Estimates for ideal, clean interfaces

According to estimated r2SCAN+rVV10, Pm-3m BaZrO3(100) on P42/mnm GeO2(100) has a work of separation of 0.84 J/m².
According to estimated r2SCAN+rVV10, Pnma CoB(110) on F-43m CuI(100) (remark: this method failed a lab check: work of separation) has a work of separation of 1.3 J/m².
According to estimated r2SCAN+rVV10, Ce(111) deposited on rutile-type OsO2(110) (remark: this method has passed no lab check, and failed one on pairs that react) has a work of separation of 4.92 J/m².
At the estimated r2SCAN+rVV10 level, Cu(001) deposited on TiAl-terminated antiperovskite-type Ti3AlC(001) (remark: this method has passed no lab check, and failed one on pairs that react) shows a work of separation of 3.07 J/m².
According to estimated r2SCAN+rVV10, Ti2GaC(10-10) [P6_3/mmc] grown on CuRhO2(10-14) [R-3m] (remark: this method failed a lab check: work of separation) has a work of separation of 3.35 J/m².
At the estimated r2SCAN+rVV10 level, Cu(111) deposited on andalusite-type Al2SiO5(101) (remark: this method failed a lab check: a work of adhesion's change between two substrates) shows a work of separation of 0.88 J/m².
According to estimated r2SCAN+rVV10, I4/mmm TiAl3(001) on P6/mmm LaCu2(10-11) has a work of separation of 2.73 J/m².
At the estimated r2SCAN+rVV10 level, W2C(111) [Pbcn] grown on V3S(101) [I-42m] shows a work of separation of 4.51 J/m².
According to estimated r2SCAN+rVV10, HfH2(112) [I4/mmm] grown on Mo(100) [Im-3m] has a work of separation of 4.36 J/m².
According to estimated r2SCAN+rVV10, Pnma Ru2Si(001) on Cmcm TiSi2(010) has a work of separation of 4.02 J/m².
According to estimated r2SCAN+rVV10, NiAl(111) [Pm-3m] grown on Zn(0001) [P6_3/mmc] has a work of separation of 2.97 J/m².
At the estimated r2SCAN+rVV10 level, MoB2(10-11) [R-3m] grown on Au(110) [Fm-3m] shows a work of separation of 3.03 J/m².